Surrogate-model predictions

The cobalt–silicon complex (Co$_{i}$–Si$_{i}$) in diamond cubic silicon in Fd$\bar{3}$m was studied in ML-estimated HSE06, where its complex binding energy for (Co$_{i}$–Si$_{i}$)[-1] from Co$_{i}$[0] + Si$_{i}$[-1] (isolated defects minus complex) equals 1.71 eV.

Within surrogate HSE06, Cl on O's site next to Sr on Zn's site in wurtzite ZnO in P63mc is found to have a complex binding energy for Fermi level in the middle of the gap (isolated defects minus complex) of -0.06 eV.

The tungsten–vacancy complex (WIn–VP) in zinc-blende indium(III) phosphide in F$\bar{4}$3m was studied in surrogate HSE06, where its complex binding energy for (W$_{In}$–Va$_{P}$)[0] from W$_{In}$[+1] + Va$_{P}$[-1] (isolated defects minus complex) equals 1.29 eV.

Within ML-estimated HSE06, Al on Hf's site next to interstitial O in monoclinic HfO2 in P21/c is found to have a complex binding energy for (Al$_{Hf}$–O$_{i}$)[-3] from Al$_{Hf}$[-1] + O$_{i}$[-2] (isolated defects minus complex) of 0.03 eV.

Within ML-estimated HSE06, the germanium–tungsten complex (GeZr–WZr) in monoclinic zirconium dioxide is found to have a complex binding energy for (Ge$_{Zr}$–W$_{Zr}$)[-1] from Ge$_{Zr}$[-2] + W$_{Zr}$[+1] (isolated defects minus complex) of 0.57 eV.

The hafnium–cobalt complex (Hf$_{B}$–Co$_{i}$) in c-boron nitride was studied in surrogate HSE06, where its complex binding energy for neutral pair from neutral constituents (isolated defects minus complex) equals 2.05 eV.

Within ML-estimated HSE06, the rhenium–silicon complex (ReCd–SiTe) in sphalerite-type cadmium telluride is found to have a complex binding energy for (Re$_{Cd}$–Si$_{Te}$)[-1] from Re$_{Cd}$[+1] + Si$_{Te}$[-2] (isolated defects minus complex) of 0.89 eV.

Within estimated HSE06, the aluminum–selenium complex (AlGa–SeO) in monoclinic IGZO in P2/m (atomically ordered alloy) is found to have a complex binding energy for (Al$_{Ga}$–Se$_{O}$)[+4] from Al$_{Ga}$[0] + Se$_{O}$[+4] (isolated defects minus complex) of 0.18 eV.

Within ML-HSE06, the nickel–oxygen complex (NiZn–OTe) in sphalerite zinc telluride is found to have a complex binding energy for Fermi level at the conduction band minimum (isolated defects minus complex) of 0.35 eV.

Within ML-predicted HSE06, a pair made of a lanthanum atom occupying an aluminum lattice site and a vanadium interstitial in corundum (aluminum oxide) is found to have a complex binding energy for neutral pair from neutral constituents (isolated defects minus complex) of 0.55 eV.

Within estimated HSE06, the beryllium–gallium complex (BeB–GaAs) in cubic boron arsenide is found to have a complex binding energy for (Be$_{B}$–Ga$_{As}$)[-1] from Be$_{B}$[-1] + Ga$_{As}$[0] (isolated defects minus complex) of 0.09 eV.

Within estimated HSE06, the aluminum–aluminum complex (AlSi–AlSi) in β-silicon nitride in P6$_3$/m is found to have a complex binding energy for (Al$_{Si}$–Al$_{Si}$)[+1] from Al$_{Si}$[0] + Al$_{Si}$[0] + h⁺ (isolated defects minus complex) of 0.33 eV.

The cadmium–nickel complex (Cd$_{Al}$–Ni$_{i}$) in 2H-aluminum nitride was studied in ML-HSE06, where its complex binding energy for (Cd$_{Al}$–Ni$_{i}$)[0] from Cd$_{Al}$[-1] + Ni$_{i}$[+1] (isolated defects minus complex) equals 0.9 eV.

Within surrogate HSE06, the yttrium–hydrogen complex (Y$_{Ga}$–H$_{i}$) in gallium antimonide-I is found to have a complex binding energy for (Y$_{Ga}$–H$_{i}$)[+1] from Y$_{Ga}$[0] + H$_{i}$[+1] (isolated defects minus complex) of 0.27 eV.

Within ML-predicted HSE06, the boron–iron complex (B$_{Si}$–Fe$_{i}$) in 4H-silicon carbide is found to have a complex binding energy for (B$_{Si}$–Fe$_{i}$)[+1] from B$_{Si}$[-1] + Fe$_{i}$[+2] (isolated defects minus complex) of 2.37 eV.

The aluminum–fluorine complex (Al$_{La}$–F$_{i}$) in hexagonal lanthana was studied in estimated HSE06, where its complex binding energy for (Al$_{La}$–F$_{i}$)[0] from Al$_{La}$[0] + F$_{i}$[0] (isolated defects minus complex) equals 0.38 eV.

Within ML-estimated HSE06, the silicon–copper complex (Si$_{As}$–Cu$_{i}$) in cubic gallium(III) arsenide is found to have a complex binding energy for Fermi level in the middle of the gap (isolated defects minus complex) of 0.55 eV.

The boron–tungsten complex (BGe–WGe) in hexagonal germania was studied in surrogate HSE06, where its complex binding energy for (B$_{Ge}$–W$_{Ge}$)[+1] from B$_{Ge}$[-1] + W$_{Ge}$[+2] (isolated defects minus complex) equals 1.85 eV.

The silicon–tellurium complex (SiSn–TeO) in rutile stannic oxide in P4$_2$/mnm was studied in surrogate HSE06, where its complex binding energy for (Si$_{Sn}$–Te$_{O}$)[+2] from Si$_{Sn}$[0] + Te$_{O}$[+2] (isolated defects minus complex) equals 1.41 eV.

Within ML-estimated HSE06, Zn on Ge's site next to interstitial Cu in diamond-cubic Ge in Fd-3m is found to have a complex binding energy for neutral pair from neutral constituents (isolated defects minus complex) of 1.52 eV.

The phosphorus–nitrogen complex (P$_{Si}$–N$_{i}$) in zinc-blende Si$_{0.5}$Ge$_{0.5}$ (atomically ordered alloy) was studied in estimated HSE06, where its complex binding energy for (P$_{Si}$–N$_{i}$)[+1] from P$_{Si}$[+1] + N$_{i}$[0] (isolated defects minus complex) equals 0.26 eV.

Within estimated HSE06, the lithium–oxygen complex (Li$_{i}$–O$_{i}$) in low quartz (silicon dioxide) is found to have a complex binding energy for neutral pair from neutral constituents (isolated defects minus complex) of 4.97 eV.

The fluorine–iron complex (F$_{O}$–Fe$_{i}$) in cubic cerium dioxide was studied in estimated HSE06, where its complex binding energy for (F$_{O}$–Fe$_{i}$)[+2] from F$_{O}$[+1] + Fe$_{i}$[+1] (isolated defects minus complex) equals 0 eV.

The fluorine–hydrogen complex (F$_{As}$–H$_{i}$) in CuAu-type In$_{0.5}$Ga$_{0.5}$As (atomically ordered alloy) was studied in ML-predicted HSE06, where its complex binding energy for (F$_{As}$–H$_{i}$)[+1] from F$_{As}$[0] + H$_{i}$[+1] (isolated defects minus complex) equals 1.14 eV.

The lutetium–sulfur complex (LuGa–SN) in wurtzite gallium(III) nitride was studied in ML-estimated HSE06, where its complex binding energy for neutral pair from neutral constituents (isolated defects minus complex) equals -0.16 eV.

Within surrogate HSE06, Be on Ga's site next to Nb on Ga's site in β-Ga2O3 in C2/m is found to have a complex binding energy for (Be$_{Ga}$–Nb$_{Ga}$)[+2] from Be$_{Ga}$[0] + Nb$_{Ga}$[+2] (isolated defects minus complex) of 0.24 eV.

Within surrogate HSE06, the nitrogen–vacancy complex (NO–VSi) in sinoite (disilicon dinitride oxide) is found to have a complex binding energy for (N$_{O}$–Va$_{Si}$)[-1] from N$_{O}$[-1] + Va$_{Si}$[0] (isolated defects minus complex) of 1.84 eV.

Within ML-predicted HSE06, the nitrogen–sodium complex (N$_{O}$–Na$_{i}$) in monoclinic ordered Hf$_{0.5}$Zr$_{0.5}$O$_2$ in Pc (atomically ordered alloy) is found to have a complex binding energy for (N$_{O}$–Na$_{i}$)[-1] from N$_{O}$[-1] + Na$_{i}$[0] (isolated defects minus complex) of 0.14 eV.

The carbon–manganese complex (C$_{O}$–Mn$_{i}$) in bixbyite indium(III) oxide in Ia$\bar{3}$ was studied in ML-HSE06, where its complex binding energy for (C$_{O}$–Mn$_{i}$)[+5] from C$_{O}$[+4] + Mn$_{i}$[+1] (isolated defects minus complex) equals -0.81 eV.

Within ML-predicted HSE06, the oxygen–oxygen complex (O$_{S}$–O$_{i}$) in 2H-tungsten disulphide in P6$_3$/mmc is found to have a complex binding energy for (O$_{S}$–O$_{i}$)[0] from O$_{S}$[0] + O$_{i}$[0] (isolated defects minus complex) of 0.57 eV.

Within estimated HSE06, Cl on C's site next to interstitial Cl in C in Fd-3m is found to have a complex binding energy for Fermi level in the middle of the gap (isolated defects minus complex) of 2.5 eV.

Within ML-HSE06, the gallium–niobium complex (GaZn–NbZn) in sphalerite (zinc sulphide) is found to have a complex binding energy for (Ga$_{Zn}$–Nb$_{Zn}$)[+2] from Ga$_{Zn}$[+1] + Nb$_{Zn}$[+1] (isolated defects minus complex) of -0.3 eV.